Rough figures, taken from calculations and perturbed at random

approximate HSE06 run on La2O3, B_La–V_La pair in the -3 charge state, hexagonal finished: migration barrier (within the (0 0 1) plane) = 1.67 eV
approximate HSE06 run on HfZrO4 (Pc), Al on Hf's site next to Mg on Hf's site, an ordered alloy (remark: the host may rearrange around Al_Hf–Mg_Hf(-1)) finished: energy lowering upon pairing, Al_Hf(0) + Mg_Hf(-1) → Al_Hf–Mg_Hf(-1) = 1.68 eV
approximate HSE06 run on 2H-MoS2 (P63/mmc), fluorine atom occupying a sulfur site next to rhenium in place of one molybdenum atom finished: +1/0 charge-state transition energy above the VBM = 0.42 eV
approximate HSE06 run on hexagonal GeO2, N at an O site paired with substitutional Y on the Ge sublattice (remark: N_O–Y_Ge can rearrange into a lower defect; Y_Ge can rearrange into a lower defect) finished: binding energy for N_O(0) + Y_Ge(-1) → N_O–Y_Ge(-1) = -0.63 eV